# Neural-network predictions (not simulated directly)

Task: estimate the ML-r2SCAN meta-GGA result for amorphous Ge6Te39Se55 (at.%) (remark: a learned potential made the glass).
Answer: total dielectric constant (electronic + ionic) 19.9